Surrogate-model predictions

silicon, Li_i-Na_i complex
functional: surrogate HSE06
equilibrium binding energy at the valence band's top: -0.33 eV

bixbyite Y2O3, Sr on Y's site next to interstitial N
functional: ML-estimated HSE06
energy lowering upon pairing, Sr_Y(-1) + N_i(+2) → Sr_Y–N_i(+1): 0.95 eV